# Machine-learning estimates for possibly hypothetical materials (not simulated directly)

ML-HSE gives Li on Ca's site in Ca3Al2As4 in C2/c (remark: further charges may be stable) a (-1/0) level relative to the valence band maximum of 0.00 eV.

ML-r²SCAN gives Ca4ZnSnMoN3 in P-3 a predicted band gap of 0.00 eV.

ML-HSE06 with spin–orbit coupling gives the Al0.75Ga0.25Sb/In0.75Al0.25As heterojunction, (001) orientation, at the in-plane lattice constant of GaSb (remark: this method failed a lab check) a valence band offset (Al0.75Ga0.25Sb relative to In0.75Al0.25As) of 0.34 eV.

ML-HSE06+D3 predicts that Na6Pu2ThI18 in I212121 has a predicted band gap of 1.24 eV.